Q: What does ML-r2SCANh give for As8Se3TeZn16 in P-1, No. 2 (remark: without LO-TO splitting)?
A: The maximum zone-center phonon frequency (no LO-TO splitting) is 261 cm^-1.

Task: estimate the ML-r2SCAN result for Ca2N4TiZr in P2/m, No. 10 (remark: without LO-TO splitting).
Answer: maximum zone-center phonon frequency (no LO-TO splitting) 656 cm^-1

Q: What does ML-HSE06 give for Li2MnO3 in R-3c, No. 167 (remark: without LO-TO splitting)?
A: The maximum zone-center phonon frequency (no LO-TO splitting) is 694 cm^-1.

Q: What does ML-r2SCAN give for RbCaI3 in Pnma (remark: without LO-TO splitting)?
A: The maximum zone-center phonon frequency (no LO-TO splitting) is 192 cm^-1.

Q: What does ML-r2SCAN+rVV10 give for RaSSe2 in P-421m, No. 113 (remark: without LO-TO splitting)?
A: The maximum zone-center phonon frequency (no LO-TO splitting) is 371 cm^-1.

Q: What does ML-r2SCAN give for Ba3GeO4 in R3m (remark: without LO-TO splitting)?
A: The maximum zone-center phonon frequency (no LO-TO splitting) is 626 cm^-1.

Q: What does ML-r2SCAN give for AsO6Sr2Y in P21/c, No. 14 (remark: without LO-TO splitting)?
A: The maximum zone-center phonon frequency (no LO-TO splitting) is 763 cm^-1.

Q: What does ML-r2SCAN give for In2O8SiTe in Cmmm, No. 65 (remark: without LO-TO splitting)?
A: The maximum zone-center phonon frequency (no LO-TO splitting) is 827 cm^-1.

Q: What does ML-r2SCAN give for Ac2Fe15Ge9Si2 in P63/mcm, No. 193 (remark: without LO-TO splitting)?
A: The maximum zone-center phonon frequency (no LO-TO splitting) is 374 cm^-1.

Task: estimate the ML-r2SCAN result for O33PTa12 in C2, No. 5 (remark: without LO-TO splitting).
Answer: maximum zone-center phonon frequency (no LO-TO splitting) 1060 cm^-1

Task: estimate the ML-r2SCAN result for PbBiAlTiO6 in P4/m (remark: without LO-TO splitting).
Answer: maximum zone-center phonon frequency (no LO-TO splitting) 854 cm^-1

Q: What does ML-r2SCAN+U give for GeNb12Ni3O28Ta6 in P-3m1, No. 164 (remark: without LO-TO splitting)?
A: The maximum zone-center phonon frequency (no LO-TO splitting) is 751 cm^-1.

Q: What does ML-r2SCAN give for HfMnS6Y2 in R3, No. 146 (remark: without LO-TO splitting)?
A: The maximum zone-center phonon frequency (no LO-TO splitting) is 342 cm^-1.

Q: What does ML-r2SCAN give for KNiO4P in Cmce, No. 64 (remark: without LO-TO splitting)?
A: The maximum zone-center phonon frequency (no LO-TO splitting) is 1159 cm^-1.

Q: What does ML-r2SCAN give for Mo3Zr in I4/mmm, No. 139 (remark: without LO-TO splitting)?
A: The maximum zone-center phonon frequency (no LO-TO splitting) is 251 cm^-1.

Task: estimate the ML-PBE0 result for O8SiY2Zr in P4212, No. 90 (remark: without LO-TO splitting).
Answer: maximum zone-center phonon frequency (no LO-TO splitting) 1001 cm^-1

Task: estimate the ML-HSE06 result for GeO8Th3 in Ia-3, No. 206 (remark: without LO-TO splitting).
Answer: maximum zone-center phonon frequency (no LO-TO splitting) 723 cm^-1

Task: estimate the ML-r2SCAN+U result for Ca2NbO6V in P21/c, No. 14 (remark: without LO-TO splitting).
Answer: maximum zone-center phonon frequency (no LO-TO splitting) 790 cm^-1

Q: What does ML-r2SCAN give for AgMnO8P2 in C2/m, No. 12 (remark: without LO-TO splitting)?
A: The maximum zone-center phonon frequency (no LO-TO splitting) is 1141 cm^-1.

Task: estimate the ML-r2SCAN+rVV10 result for Al4S4Te3 in C2/m, No. 12 (remark: without LO-TO splitting).
Answer: maximum zone-center phonon frequency (no LO-TO splitting) 505 cm^-1

Task: estimate the ML-PBEsol+U result for Ca2GeO4 in I4/mmm, No. 139 (remark: without LO-TO splitting).
Answer: maximum zone-center phonon frequency (no LO-TO splitting) 721 cm^-1

Task: estimate the ML-r2SCAN result for Ni4P3Sc in P4/mmm, No. 123 (remark: without LO-TO splitting).
Answer: maximum zone-center phonon frequency (no LO-TO splitting) 418 cm^-1

Q: What does ML-r2SCAN0 give for rock-salt HLi (remark: without LO-TO splitting)?
A: The maximum zone-center phonon frequency (no LO-TO splitting) is 613 cm^-1.

Q: What does ML-HSE06 give for C3In3Tm in P63/mmc, No. 194 (remark: without LO-TO splitting)?
A: The maximum zone-center phonon frequency (no LO-TO splitting) is 886 cm^-1.

Task: estimate the ML-r2SCAN result for K3Lu14O47Ti7U4 in P-1, No. 2 (remark: without LO-TO splitting).
Answer: maximum zone-center phonon frequency (no LO-TO splitting) 789 cm^-1

Q: What does ML-r2SCAN give for Cd5Se4Te in I-4m2, No. 119 (remark: without LO-TO splitting)?
A: The maximum zone-center phonon frequency (no LO-TO splitting) is 193 cm^-1.

Task: estimate the ML-r2SCAN result for BaPtH6 in R-3m (remark: without LO-TO splitting).
Answer: maximum zone-center phonon frequency (no LO-TO splitting) 2322 cm^-1

Task: estimate the ML-r2SCAN result for DyNO4 in Pcca, No. 54 (remark: without LO-TO splitting).
Answer: maximum zone-center phonon frequency (no LO-TO splitting) 1648 cm^-1

Task: estimate the ML-r2SCAN result for C3Hf12Y3Zr4 in Pmc21, No. 26 (remark: without LO-TO splitting).
Answer: maximum zone-center phonon frequency (no LO-TO splitting) 517 cm^-1

Q: What does ML-r2SCAN+rVV10 give for Mg2O7Os2 in I4122, No. 98 (remark: without LO-TO splitting)?
A: The maximum zone-center phonon frequency (no LO-TO splitting) is 821 cm^-1.

Task: estimate the ML-r2SCAN result for F6SiTl2 in P-3m1, No. 164 (remark: without LO-TO splitting).
Answer: maximum zone-center phonon frequency (no LO-TO splitting) 708 cm^-1

Q: What does ML-r2SCANh give for AsK3O4 in P2/c, No. 13 (remark: without LO-TO splitting)?
A: The maximum zone-center phonon frequency (no LO-TO splitting) is 833 cm^-1.